# ML estimates for materials that may not exist (not calculations)

Calculations on sodium bromate (Pnma) with ML-r2SCAN yield a valence-band hole effective mass of 5 m_0.
With ML-r2SCAN+rVV10, we obtain for C10H12N2O6S2 (P2_1/c) a valence-band hole effective mass of 7 m_0.
With ML-r2SCAN, we obtain for α-neodymium metaborate a valence-band hole effective mass of 2.3 m_0.
With ML-r2SCAN+rVV10, we obtain for Tl2YNpCl8 (P2/m) a valence-band hole effective mass of 27 m_0.
With ML-r2SCAN, we obtain for Al8In4Sb9As3 (Cmc2_1) a valence-band hole effective mass of 0.5 m_0.
With ML-r2SCAN+rVV10, we obtain for Na2ReCl6 (R-3) a valence-band hole effective mass of 4 m_0.
Calculations on LaScH2Br4 (P-6m2) with ML-r2SCAN+rVV10 yield a valence-band hole effective mass of 2.1 m_0.
Calculations on Rb4Mg2Np3ZnAgO15 (Pna21) with ML-r2SCAN yield a valence-band hole effective mass of 13 m_0.